Properties predicted by machine learning for real and hypothetical materials (not simulated directly):

When Cs4HfS4 (space group P42/nmc, #137) is calculated with ML-r2SCAN+rVV10, the electron band mass is 0.70 m0.
We ran ML-r2SCAN on GdWO4I (space group C2/m, #12) and found that its electron band mass is 2.16 m0.
We ran ML-r2SCAN on MgHgS2 (space group Pmc21, #26) and found that its electron band mass is 0.210 m0.
When Sr2GeTe4 (space group Ama2) is calculated with ML-r2SCAN+rVV10, the electron band mass is 0.35 m0.
We ran ML-r2SCAN+rVV10 on C6H13NO2 (space group P1) and found that its electron band mass is 3.4 m0.
We ran ML-r2SCAN+rVV10 on YInSe3 (space group P21/m, #11) and found that its electron band mass is 0.54 m0.
We ran ML-r2SCAN on Sr2KInF8 (space group P-1, #2) and found that its electron band mass is 0.73 m0.
We ran ML-r2SCAN+rVV10 on K2ThSn3TeSe5 (space group Cm, #8) and found that its electron band mass is 0.44 m0.
When AlGa4Sb4As (space group R3c, #161) is calculated with ML-r2SCAN+rVV10, the electron band mass is 0.073 m0.
We ran ML-r2SCAN on ScMgMnS4 (space group C2/c, #15) and found that its electron band mass is 0.83 m0.
We ran ML-r2SCAN on Li2AcAlO4 (space group I-42m, #121) and found that its electron band mass is 0.52 m0.
We ran ML-r2SCAN+U on Co3NbO8 (space group P1) and found that its electron band mass is 8.6 m0.
When C12H28O4P2S4 (space group P-1, #2) is calculated with ML-r2SCAN+rVV10, the electron band mass is 4.2 m0.
We ran ML-r2SCAN on Sr2CaMoO6 (space group Fm-3m, #225) and found that its electron band mass is 0.98 m0.
When C3H3CdN2O3S (space group P21/c, #14) is calculated with ML-r2SCAN+rVV10, the electron band mass is 8.5 m0.
We ran ML-r2SCAN on Hf2ON2 (space group P2/c, #13) and found that its electron band mass is 0.82 m0.
When TmSc3O6 (space group P21/m, #11) is calculated with ML-r2SCAN, the electron band mass is 1.10 m0.
We ran ML-r2SCAN on VNbCo2Sn2 (space group Pm, #6) and found that its electron band mass is 0.73 m0.
We ran ML-r2SCAN+rVV10 on Tl3B3Se10 (space group P-1) and found that its electron band mass is 0.95 m0.
When RaHAt (space group P4/nmm) is calculated with ML-r2SCAN+rVV10, the electron band mass is 0.40 m0.
When Rb2CaAs2 (space group Cmcm) is calculated with ML-r2SCAN+rVV10, the electron band mass is 0.62 m0.
When NaMg6Cd3Cu3S11 (space group P-1, #2) is calculated with ML-r2SCAN+rVV10, without spin-orbit coupling, over all directions, the electron band mass is 0.263 m0.
When Fr2AgAlF6 (space group Fm-3m, #225) is calculated with ML-r2SCAN, the electron band mass is 0.47 m0.
We ran ML-r2SCAN+rVV10 on CsTaB2O6 (space group Pmn21, #31) and found that its electron band mass is 0.82 m0.
We ran ML-r2SCAN+rVV10 on Fr2RbScCl6 (space group Fm-3m) and found that its electron band mass is 5.6 m0.
When Cd4P12I4Cl7 (space group P2/m, #10) is calculated with ML-r2SCAN, the electron band mass is 2.23 m0.
We ran ML-r2SCAN+U on NpTiF6 (space group Immm, #71) and found that its electron band mass is 5.0 m0.
When AgCuWTe4 (space group I222, #23) is calculated with ML-r2SCAN+rVV10, the electron band mass is 0.96 m0.
We ran ML-r2SCAN+U on SrLa2MnFe2O9 (space group P21, #4) and found that its electron band mass is 1.82 m0.
We ran ML-r2SCAN+rVV10 on Rb2LiZn2H5C4O14 (space group P21/c, #14) and found that its electron band mass is 0.65 m0.
When CsYSnBr6 (space group P312) is calculated with ML-r2SCAN+rVV10, the electron band mass is 2.73 m0.
We ran ML-r2SCAN on MgSnGeO4 (space group Imma, #74) and found that its electron band mass is 0.59 m0.